| Formula | Symmetry | Method | Gap slope with pressure [meV/GPa] |
|---|---|---|---|
| monoclinic Hf2H4LiO5P | P2_1/c | ML-r2SCAN+rVV10 | -4 |
| Y5LiS8 | I-4 | ML-r2SCAN meta-GGA | -24 |
| monoclinic Sr4Ca2AlSb7 | C2 | ML-r2SCAN+rVV10 | -21 |
| Al5O2F8 | Ima2 | ML-r2SCAN+U | 13 |